Estimated by a model fitted to DFT

With ML-HSE06, we obtain for As on Si's site next to Au on C's site in 4H-SiC (P63mc) a binding energy for neutral pair from neutral constituents (energy released on pairing) of 2.93 eV.
With estimated HSE06, we obtain for a pair made of Nb replacing Zr and Sn replacing Zr in monoclinic ZrO₂ (remark: shallow levels aren't counted) a (+/0) thermodynamic transition level below the conduction band edge of 1.35 eV.